Estimated by a model fitted to DFT

Q: What does ML-HSE06 give for a Be_Al substitution next to phosphorus replacing a nitrogen atom in wurtzite AlN (remark: shallow levels aren't counted)?
A: The transition level above valence band (+1/0) is 1.39 eV.

Task: estimate the ML-predicted HSE06 result for Ge on Si's site next to interstitial Cr in α-quartz SiO2 (remark: shallow levels aren't counted).
Answer: (+1/0) level measured from the valence band maximum 4.16 eV

Q: What does ML-HSE06 give for substitutional Hf on the Ga site and an extra Cu atom between lattice sites side by side in zinc-blende GaAs (space group F-43m) (remark: shallow levels aren't counted)?
A: The ε(+2/0) referenced to the valence band edge is 0.93 eV.

Q: What does ML-predicted HSE06 give for the Al_Zr-In_Zr complex in monoclinic ZrO2 (remark: shallow levels aren't counted)?
A: The transition level above valence band (+1/0) is 0.47 eV.

Q: What does ML-predicted HSE06 give for a Na atom at an interstitial site next to a Ni interstitial in theta-Al2O3 (remark: shallow levels aren't counted)?
A: The E(+3/+2) − E_VBM is 1.68 eV.

Task: estimate the ML-HSE06 result for the nearest-neighbour pair of a single Ni interstitial and an extra Ni atom between lattice sites in BN (space group F-43m) (remark: shallow levels aren't counted).
Answer: -1/-2 ionization level above the VBM 5.53 eV

Q: What does ML-estimated HSE06 give for the 1NN complex of Mo on the Hf sublattice with Y at a site normally held by Hf in polar orthorhombic HfO2 (remark: shallow levels aren't counted)?
A: The thermodynamic charge transition level (-1/-2) from the valence band is 4.69 eV.

Q: What does ML-estimated HSE06 give for B on Sc's site next to Sn on Sc's site in C-type Sc2O3 (remark: shallow levels aren't counted)?
A: The transition level above valence band (-2/-3) is 5.51 eV.

Task: estimate the ML-HSE06 result for Lu on Ga's site next to interstitial Ga in wurtzite GaN (remark: shallow levels aren't counted).
Answer: transition level for +3/+1 relative to the VBM 2.31 eV

Task: estimate the ML-HSE06 result for the V_N-Fe_i complex in β-Si3N4 (remark: shallow levels aren't counted).
Answer: transition level for +2/+1 relative to the VBM 1.11 eV

Task: estimate the ML-HSE06 hybrid DFT result for substitutional Al on the C site complexed with substitutional vanadium on the Si site in 4H-SiC (remark: shallow levels aren't counted).
Answer: E(2+/1+) - E<sub>VBM</sub> 0.43 eV

Task: estimate the estimated HSE06 result for the nearest-neighbour pair of the S_O substitutional defect and one H atom in an interstitial position in bixbyite In2O3 (remark: shallow levels aren't counted).
Answer: thermodynamic +3/+1 level above the valence band 1.24 eV

Task: estimate the ML-estimated HSE06 result for a nearest-neighbor pair of a vacant Ge site and an O_Ge substitution in zinc-blende SiGe (an ordered alloy) (remark: shallow levels aren't counted).
Answer: E(+1/0) − E_VBM 0.2 eV

Task: estimate the estimated HSE06 result for F on P's site next to Ta on In's site in ZB InP (remark: shallow levels aren't counted).
Answer: (+1/0) level measured from the valence band maximum 1.13 eV

Task: estimate the ML-HSE06 result for Na occupying one Ge site and the Ni-on-Ge substitution side by side in alpha-quartz GeO2 (space group P3121) (remark: shallow levels aren't counted).
Answer: thermodynamic -2/-3 level above the valence band 3.68 eV

Q: What does ML-HSE06 give for interstitial Cl beside a W_C substitution in diamond (remark: shallow levels aren't counted)?
A: The +3/+2 thermodynamic level (from VBM) is 0.58 eV.